# ML estimates for materials that may not exist

When a hexagonal Ti2InN(0001)/cubic PbS(100) junction is calculated with ML-r2SCAN+rVV10 (remark: this method failed a lab check), the work of separation is 3.1 J/m².

When the Rh3Al7 (110) surface (Im-3m, no. 229) is calculated with ML-r2SCAN meta-GGA, the work function is 4.3 eV.